# Surrogate-model predictions for real and hypothetical materials (not first-principles results)

| Formula | Symmetry | Functional | Estimated band gap [eV] |
|---|---|---|---|
| monoclinic Sr2Pd(OH)8 | #14 | ML-HSE06 | 4.0 |
| tetragonal CaMg6ZnO8 | #123 | ML-HSE06 | 4.5 |